Machine-learning estimates, not calculations

baddeleyite-type HfO2, F_O-Nb_Hf by surrogate DFT-HSE06 (remark: shallow levels aren't counted) -> (+2/+1) charge transition level above the VBM 3.39 eV